The following values are all machine-learning estimates of the named functional's results, rather than calculations or measurements. Some random noise has been added.

Result for the N-Nb pair (Nᵢ–Nbᵢ) in ceria (CeO₂) (Fm3̄m), ML-estimated HSE06 level, binding energy (positive if they attract) (between neutral defects): 2.11 eV.
Result for the K (bcc)/Si(111) interface with Te substituting for Si (remark: an idealized interface), ML-estimated r2SCAN level, best-site segregation energy: about -3.0 eV.
ML-estimated HSE06 predicts the binding energy (positive if they attract) (between neutral defects) for the Mn_i-W_Ge complex in zinc blende Si0.5Ge0.5 (compositionally ordered alloy) to be 1.5 eV.
The ML-estimated r2SCAN result for the bulk-to-interface segregation energy of Sn on a host lattice site at the interface of a-Ga2O3 on Si3Ge(001) (remark: an idealized interface; a learned potential made the glass) is -0.3 eV.
Within the ML-estimated HSE06 approximation, the pair binding energy (neutral pair from neutral constituents, positive means attraction) for the Ta-Na pair (Ta_i–Na_i) in 4H-SiC (No. 186) takes the value 2.33 eV.
What does ML-estimated r2SCAN give for the relaxed work of separation (cost per unit area of detaching the film, with the impurity on the more favourable face) of the TiN(001)/Y2O3(110) junction incorporating 7.6e14 S atoms per square centimetre (remark: not checked against measurements)? about 0.39 J/m².
Entry for the interface between V(110) and PbF2(111) containing B at an areal density of 4.4 nm^-2 (remark: not checked against measurements): ML-estimated r2SCAN work of adhesion (energy per area to part the interface into relaxed surfaces, leaving the impurity where the energy is lower) = 1.4 J/m².
When Ru on Hf's site next to interstitial Co in HfO2 (Pca21) is treated with ML-estimated HSE06, the binding energy (positive if they attract) (between neutral defects) is 4.8 eV.
